Approximate values: calculated results with some random noise added.

Based on approximate HSE06, the association energy for neutral defects (energy released on pairing) for a lithium-for-gallium substitution neighboring a beryllium interstitial defect in alpha-GaN (remark: Li_Ga–Be_i(0) can rearrange into a lower defect; Li_Ga–Be_i(0) is lower with its parts further apart; Li_Ga–Be_i can rearrange into a lower defect) is estimated at 8.5 eV.
Question: For a fluorine-for-oxygen substitution neighboring a nitrogen-for-oxygen substitution in beta-Ga₂O₃ (C2/m), what is the E(1+/0) - E_VBM in approximate HSE06? Answer: about 1.42 eV.
Result for Feᵢ diffusion in HfSiO₄ (I4₁/amd, zircon-type, net charge 0, unpaired electrons: 2), approximate HSE06 level, migration barrier along [0 0 1]: 0.5 eV.
Based on approximate r2SCAN, the segregation energy E_seg from the GaAs interior for the B-on-Al or B-on-Ga substitutional defect at the interface of AlAs on (001) GaAs (1.56 x 10^14 cm^-2) is estimated at about 0.01 eV.
The short answer is that the approximate r2SCAN+rVV10 with HSE06 band edges conduction band lineup (top layer measured from the bottom layer) for CH on CaFI is 0.44 eV.
Our approximate PBE0 estimate of the association energy for C_O²⁻ + W_Hf²⁺ → (C_O–W_Hf)⁰ (energy released on pairing) for C on O's site next to W on Hf's site in HfZrO4 (Pc, an ordered alloy) is about 3.44 eV.
We consider Al substituting for Ge or Si at the interface of Ge grown on Si₀.₂₅Ge₀.₇₅(001) (1.59 x 10^14 cm^-2) (remark: the alloy is an ordered stand-in), for which the approximate r2SCAN segregation energy E_seg from the Si₀.₂₅Ge₀.₇₅ interior is -0.14 eV.
For selenium incorporated interstitially in an amorphous Ti₀.₅₀(Si,Ge)0.50 film contacting Si₀.₅Ge₀.₅ (site 3 of sample 10, with 3 titanium, 1 germanium and 3 silicon neighbors), we find the approximate r2SCAN (VASP, unrelaxed) E_seg (bulk → site) to be about 5.65 eV.
